Estimates from a network trained on simulations for real and hypothetical materials.

Calculations on the interface between Ta3B4 and AlN(0001) with ML-r²SCAN with HSE06 band edges (remark: this method failed a lab check) yield an EF − Ev at the interface of 2.8 eV.
With ML-r2SCAN meta-GGA, we obtain for monoclinic PbNi4V (space group C2/m) a DOS(EF) of 0.8 per eV per atom.
Calculations on CdGaPO (space group P-1) with ML-r²SCAN+rVV10 yield a cohesive energy Ec of 3.7 eV/atom.
With ML-r²SCAN+U, we obtain for triclinic ordered Sc2Mo0.5W0.5O6 (space group P-1) an elastic modulus of 204 GPa.
Calculations on cubic Rh3Mo3C (space group Fd-3m) with ML-r2SCAN meta-GGA yield a largest local moment of 0.26 μB.
With ML-r²SCAN+U, we obtain for rhombohedral MnZn2GeO6 (space group R3) a net magnetic moment μ of 0.30 Bohr magnetons per atom.
With ML-r2SCAN meta-GGA, we obtain for monoclinic Mg4ThTe3S3 (space group Pm) an estimated direct band gap of 2.2 eV.
With ML-HSE06 hybrid DFT, we obtain for BaSn3Te4 (space group Cmmm) an estimated lowest direct energy gap with spin–orbit effects of 0.3 eV.
Calculations on triclinic Mg2FeB2S6 (space group P1) (calculated at 300 K) with ML-r²SCAN+U yield a tunnelling contribution as a percentage of thermal conductivity of 5.
With ML-r²SCAN+U, we obtain for triclinic Mg24Si8O32BrF15 (space group P1) a crystal density of 3.3 g/cm^3.
Calculations on tetragonal Sn2Rh2Ca (space group P4/nmm) with ML-r2SCAN meta-GGA yield an imaginary part of the dielectric constant due to interband transitions at 5 eV of 5.7.
With ML-r²SCAN+rVV10, we obtain for orthorhombic Pu3PaK4Te8 (space group Pmm2) a charge-current spin polarization Pj of 100 %.